A fitted model's guesses (not calculations):

| compound | functional | electron barrier height [eV] |
|---|---|---|
| CuAu(101) on top of Sr-ended orthorhombic perovskite-type SrSnO3(010) | ML-r2SCAN+rVV10 with HSE06 band edges | 0.96 |
| K(110) on top of SiO2(100) (rutile type) | ML-r2SCAN+rVV10 with HSE06 band edges | 0.91 |